crystal & space group & theory & onset of direct absorption at 1 per μm [eV] \\
\hline
SrMgGe₂O₆ & P2₁/c & ML-r²SCAN shifted to the HSE06 gap & 5.23 \\